Machine-learning estimates, not calculations

Calculations on NiSb(10-11) deposited on VB(010) with ML-r²SCAN+rVV10 yield a work of separation of 3.96 J/m².

Calculations on Ni(111) deposited on Ta<sub>3</sub>B<sub>2</sub>(100) with ML-r²SCAN+rVV10 yield a work of separation of 4.77 J/m².

With ML-r²SCAN+rVV10, we obtain for Ag<sub>3</sub>Sn(100) deposited on CaF<sub>2</sub>(110) (remark: this method failed a lab check: work of separation) a work of separation of 0.46 J/m².

Calculations on PrCd(100) deposited on Ni<sub>3</sub>Se<sub>2</sub>(10-11) with ML-r²SCAN+rVV10 yield a work of separation of 2.59 J/m².

Calculations on W<sub>5</sub>Si<sub>3</sub>(101) deposited on Co<sub>2</sub>Si(001) with ML-r²SCAN+rVV10 yield a work of separation of 4.36 J/m².

Calculations on R-3m Y2C(0001) on P-3m1 SrMg2Bi2(0001) with ML-r²SCAN+rVV10 (remark: this method failed a lab check: work of separation) yield a work of separation of 1.32 J/m².

With ML-r²SCAN+rVV10, we obtain for Pm-3m HoRh(100) on I-42m Zr3GeO8(001) (remark: this method failed a lab check: work of separation) a work of separation of 3.06 J/m².

Calculations on P21/m TaSe3(001) on P6/mmm YSi2(11-20) with ML-r²SCAN+rVV10 yield a work of separation of 0.72 J/m².